Estimated by a model fitted to DFT

HfO2 in Pca21, As_Hf-V_O complex by surrogate HSE06 (remark: shallow levels aren't counted) -> ε(-1/-3) above the valence band maximum 4.73 eV
hexagonal GaN, As atom occupying a N site next to substitutional Te on the N sublattice by ML-HSE06 (remark: shallow levels aren't counted) -> +2/+1 level, VBM-referenced 0.54 eV
zinc-blende SiGe, interstitial Cr next to interstitial Fe, an ordered alloy by estimated HSE06 (remark: shallow levels aren't counted) -> ε(+1/0) above the valence band maximum 0.77 eV
3C-SiC, Zn at a C site beside Ge at a Si site by ML-HSE06 (remark: shallow levels aren't counted) -> transition level above valence band (-1/-2) 1.69 eV
rutile TiO2, complex of substitutional magnesium on the titanium sublattice and tantalum substituting for titanium by ML-predicted HSE06 (remark: shallow levels aren't counted) -> transition level above valence band (-1/-2) 3.23 eV
fluorite CaF2, interstitial Cu atom immediately neighbouring Ga at a site normally held by F by surrogate HSE06 (remark: shallow levels aren't counted) -> ε(+3/+1) above the valence band maximum 4.14 eV
α-Al2O3, interstitial Co atom and Zr at a site normally held by Al on neighbouring sites by ML-estimated HSE06 (remark: shallow levels aren't counted) -> thermodynamic -1/-2 level above the valence band 7.71 eV
silicon, F on Si's site next to interstitial Si by ML-estimated HSE06 (remark: shallow levels aren't counted) -> ε(+1/0) − E_V 0.77 eV
monoclinic ZrO2 in P21/c, Cl substituting for O as a nearest neighbour of an extra Cu atom between lattice sites by ML-predicted HSE06 (remark: shallow levels aren't counted) -> transition level above valence band (+4/+3) 0.49 eV
cubic Y2O3 in Ia-3, Sc on Y's site next to Zr on Y's site by ML-estimated HSE06 (remark: shallow levels aren't counted) -> thermodynamic charge transition level (0/-1) from the valence band 5.33 eV
InGaZnO4 in P2/m, nearest-neighbor pair of an extra, interstitial N atom and a Be_In substitution, an ordered alloy by ML-HSE06 (remark: shallow levels aren't counted) -> +1/0 thermodynamic level (from VBM) 1.89 eV
Si2N2O in Cmc21, nearest-neighbour pair of a single O atom replacing N and a single Fe atom replacing Si by ML-predicted HSE06 (remark: shallow levels aren't counted) -> ε(+1/0) above the valence band maximum 0.14 eV